Al$_{0.25}$In$_{0.75}$As–AlSb$_{0.75}$As$_{0.25}$ heterointerface grown on InP(001) by ML-HSE06 with spin–orbit coupling (remark: this method failed a lab check) → conduction band discontinuity ΔE$_{c}$ (positive if higher in AlAs$_{0.25}$Sb$_{0.75}$) 0.72 eV
In$_{0.6875}$Ga$_{0.3125}$As$_{0.8125}$P$_{0.1875}$–In$_{0.3125}$Al$_{0.6875}$As$_{0.5}$P$_{0.5}$ heterointerface grown on InAs(001) by ML-HSE06 with spin–orbit coupling (remark: this method failed a lab check) → conduction band discontinuity ΔE$_{c}$ (positive if higher in In$_{0.3125}$Al$_{0.6875}$As$_{0.5}$P$_{0.5}$) 0.72 eV